{"compound": "a-(HfO2)0.734(B2O3)0.266", "method": "ML-r²SCAN+rVV10", "remark": "a learned potential made the glass", "elastic modulus [GPa]": 111}
{"compound": "amorphous Mg80Zn15Ag5 oxide", "method": "ML-r²SCAN+rVV10", "remark": "a learned potential made the glass", "elastic modulus [GPa]": 116}
{"compound": "a-Zn₀.₅₃Ga₀.₂₄Sn₀.₂₃O₁.₃₅", "method": "ML-r²SCAN+rVV10", "remark": "a learned potential made the glass", "elastic modulus [GPa]": 108}
{"compound": "amorphous K60Si40 oxide", "method": "ML-r²SCAN+rVV10", "remark": "a learned potential made the glass", "elastic modulus [GPa]": 33.4}
{"compound": "amorphous Fe70P26Co4", "method": "ML-r²SCAN", "remark": "a learned potential made the glass; the modulus is about 15% above a fully relaxed glass's", "elastic modulus [GPa]": 153}
{"compound": "a-Si0.74Sc0.26O1.014N0.571", "method": "ML-r²SCAN+rVV10", "remark": "a learned potential made the glass", "elastic modulus [GPa]": 127}
{"compound": "amorphous Ge20Sn12Te68", "method": "ML-r²SCAN+rVV10", "remark": "a learned potential made the glass", "elastic modulus [GPa]": 22.9}
{"compound": "a-Zr0.34La0.31Mg0.24Hf0.11O0.267N0.892", "method": "ML-r²SCAN+rVV10", "remark": "a learned potential made the glass", "elastic modulus [GPa]": 107}
{"compound": "amorphous N49Si21Zr20Ca10 oxide", "method": "ML-r²SCAN+rVV10", "remark": "a learned potential made the glass", "elastic modulus [GPa]": 57}
{"compound": "a-W8P39S53", "method": "ML-r²SCAN+rVV10", "remark": "a learned potential made the glass", "elastic modulus [GPa]": 17.8}
{"compound": "a-(SiO2)0.787(P2O5)0.067(La2O3)0.056(CaO)0.09", "method": "ML-r²SCAN+rVV10", "remark": "a learned potential made the glass", "elastic modulus [GPa]": 61}
{"compound": "a-(Al2O3)0.439(HfO2)0.317(SiO2)0.245", "method": "ML-r²SCAN+rVV10", "remark": "a learned potential made the glass", "elastic modulus [GPa]": 136}